compound, symmetry, case, theory, remark, ionization energy [eV]
radium rhenium oxide (RaReO3), P6_3/mmc, (0001) facet, ML-r2SCAN meta-GGA, -, 2.49
silver beryllium terbium telluride (AgBe2TbTe4), Pmn2_1, (010) facet, ML-r2SCAN+rVV10, 4f levels left out, 5.47
intermetallic K4ZnBi2, R-3m, (0001) facet, ML-r2SCAN meta-GGA, -, 2.82
Sr3CaLuCu7Si3Se15, P-4, (100) facet, ML-r2SCAN+D4, -, 4.84
Rb2TcO2F4, I4/mmm, (100) surface, ML-r2SCAN+rVV10, -, 4.92
MgCN2, P6_3/mmc, (10-10) facet, ML-r2SCAN+rVV10, -, 5.63
Cs4Ni3F10, I4/mmm, (001) surface, ML-r2SCAN+U, -, 4.94
ordered Li0.5K0.5Br, P1, (001) facet, ML-r2SCAN+rVV10, -, 6.57
niobium nickel sulfide (Nb2Ni3S8), Pbam, (120) facet, ML-r2SCAN meta-GGA, -, 5.64
calcium tantalum nitride (Ca2TaN3), C2/c, (010) facet, ML-r2SCAN+rVV10, -, 2.88
Ca4As2O, Cmce, (010) facet, ML-r2SCAN+rVV10, -, 3.42
calcium bismuth oxide (CaBi2O4), Cmce, (100) facet, ML-r2SCAN meta-GGA, -, 4.97
Cu2Ti2O5, P2, (100) surface, ML-r2SCAN+rVV10, -, 5.30
bismuth titanium vanadium oxide (BiTi2VO8), I-42d, (110) facet, ML-r2SCAN meta-GGA, -, 7.42
KScS2, R-3m, (10-14) surface, ML-r2SCAN+rVV10, -, 4.93
lanthanum bismuth selenide (LaBi7Se12), P2_1/m, (101) facet, ML-r2SCAN+rVV10, -, 5.37
CsRbBeF4, P21/m, (001) surface, ML-r2SCAN+rVV10, -, 6.78
C12H12N4O3, P-1, (10-1) facet, ML-r2SCAN meta-GGA, -, 5.33
strontium mercury oxide (Sr3HgO4), Pmmn, (011) facet, ML-r2SCAN+rVV10, -, 3.95
Y3PtSe6SO22, P-1, (01-1) facet, ML-r2SCAN meta-GGA, -, 6.34
Ti6Ni3Ag6Ge2S22, P-31m, (0001) facet, ML-r2SCAN meta-GGA, -, 5.08
BiSc3O6, Pcca, (101) surface, ML-r2SCAN+rVV10, -, 5.37
Zn2O(NO3)2, Pa-3, (210) surface, ML-r2SCAN meta-GGA, -, 7.23
Y3Ge6N11, P4bm, (111) surface, ML-DFT (PBEsol), -, 4.75